* Ca2TaVO6 (space group No. 11): ML-r²SCAN T_ord (mean field) 145 K
* NiGe3Pd5Au8 (space group Fm-3m): ML-r²SCAN estimated electronic band gap Eg with SOC included 0.00 eV
* LiBeVO4 (space group No. 82), absolute temperature 300 K: ML-r²SCAN percent of lattice heat conduction due to interband phonon tunneling 2.5
* LiScSb (space group No. 129): ML-r²SCAN modulus of elasticity in tension 93 GPa
* NiFe2(AsO4)2(OH)2 (space group No. 2), absolute temperature 300 K: ML-r2SCAN+U κL along c 4.7 W/(m·K)
* RbLuHgS3 (space group No. 63): ML-HSE estimated lowest direct bandgap 2.80 eV
* Tl3BiBr6 (space group No. 14): ML-r2SCAN + spin-orbit coupling α (VB spin splitting) 0.0000 eV Å
* Ti2Co4GaSi (space group R-3m): ML-r²SCAN spin polarisation at the Fermi level 100 %